Machine-learned estimates follow: all values approximate what the named method would give, and none is a calculation or measurement. Some random noise has been added.

What does ML-HSE06 give for the defect-pair binding energy (all species neutral, positive for attraction) of the B-on-Si substitution with an interstitial Na atom as its nearest neighbour in SiC (F-43m)? 2.8 eV.
For the N_O substitutional defect immediately neighbouring one Cu atom in an interstitial position in litharge-type SnO, the binding energy (drop in energy from two distant neutral defects to one neutral pair) at the ML-HSE06 level of theory is 0.75 eV.
For the association energy (energy released on pairing, with all species neutral) for one vanadium atom in an interstitial position with Ni at an interstitial site as its nearest neighbour in LaAlO3, the ML-HSE06 value is 0.6 eV.
ML-HSE06 neutral complex binding energy for interstitial O in the first coordination shell of one La atom in place of a host Zn atom in zinc-blende ZnS: about 3.4 eV.
The short answer is that the ML-HSE06 defect-pair binding energy (all species neutral, positive for attraction) for a complex of an extra Nb atom between lattice sites and O at a site normally held by F at nearest-neighbour separation in CaF2 (Fm-3m) is 6.92 eV.
For a pair of adjacent defects in rock-salt MgO comprising one Hf atom in place of a host Mg atom and S at a site normally held by O, the neutral-state binding energy at the ML-HSE06 level of theory is 0.3 eV.
The ML-HSE06 data give the complex binding energy (sum of the two neutral formation energies minus that of the neutral pair) for Sn on the Si sublattice immediately neighbouring an interstitial Sc atom in β-Si3N4 as about 1.18 eV.
With ML-HSE06, the binding energy (separated minus paired, all defects neutral) for one Nb atom in place of a host Zn atom in the first coordination shell of H substituting for Se in ZnSe is 1.2 eV.
If ML-HSE06 is used for Te occupying one Se site immediately neighbouring Cl on the Se sublattice in ZnSe, the resulting neutral complex binding energy is about 0.5 eV.
Result for Se occupying one O site and C on the O sublattice on neighbouring sites in quartz-type GeO2, ML-HSE06 level, pair stabilization energy (energy saved by combining two neutral defects into a neutral complex): 1.9 eV.
The predicted neutral-state binding energy for a complex of a single Cr atom replacing W and Br at a site normally held by S at nearest-neighbour separation in bulk 2H-WS2, using ML-HSE06, is 1.2 eV.
Density functional theory with ML-HSE06 puts the pair binding energy (neutral charge states, negative if unbound) for the Cr-on-Hf substitution directly beside the Mo-on-Hf substitution in polar orthorhombic HfO2 at 0.80 eV.
For one Pt atom in an interstitial position as a nearest neighbour of the Zn_Ga substitutional defect in GaAs, the binding energy (separated minus paired, all defects neutral) at the ML-HSE06 level of theory is 1.50 eV.
For reference, the ML-HSE06 pair binding energy (energy of the isolated neutral defects minus that of the neutral pair) for a complex of substitutional Zr on the Al site and the Hf_i defect at nearest-neighbour separation in α-Al2O3 is about 0.2 eV.
The ML-HSE06 functional places the pair binding energy for In on the B sublattice and Ru at an interstitial site in adjacent positions in the bulk hexagonal BN lattice (remark: all defects neutral) at 2.4 eV.
The short answer is that the ML-HSE06 neutral binding energy (referenced to the two isolated neutral defects, positive if pairing is favoured) for the nearest-neighbour pair of one W atom adsorbed on the sheet and Hf on the Mo sublattice in monolayer MoSe2 is about 1.7 eV.
